ML-r²SCAN predicts that a neutral Sr vacancy in AlSrTi (space group P4/nmm) (Sr-rich conditions) has an E_form of 1.99 eV.
ML-r²SCAN gives a neutral N vacancy in NSc2Te (space group R-3m) (N-rich conditions) an E_form of 4.26 eV.
ML-r²SCAN predicts that Cu2CdHfS4 (space group P-42m) has a m_e* of 0.44 m0.
ML-r2SCAN+rVV10 with HSE06 band edges predicts that a film of Re(0001) on LaAlO3(11−20) (rhombohedral perovskite structure) has an n-type barrier height of 1.56 eV.
ML-r2SCAN+rVV10 predicts that Cs2OTe2 (space group Cc) (remark: without LO-TO splitting) has an ω_max(Γ) of 667 cm^-1.
ML-r²SCAN predicts that La3Se4 on AlP(110) has a γ_int of 0.91 J m⁻².
ML-r2SCAN+rVV10 predicts that Cs4CuRu3PbBr22 (space group Pc) has an effective mass of holes of 7.5 m0.
ML-r²SCAN gives Mg3Ru2Y4 (space group P2/m) a formation energy of -0.21 eV/atom.
ML-r²SCAN predicts that TaB2 on GaN(000-1) has a γ_int of 0.08 J m⁻².
ML-r²SCAN gives LiN2P (space group C2/c) an effective mass of holes of 1.62 m0.
ML-r²SCAN predicts that OZr2 (space group P4_2/mnm) has a bulk elastic modulus of 168 GPa.
ML-r2SCAN+rVV10 gives C8H7N3O3 (space group P-4) an estimated band gap of 2.73 eV.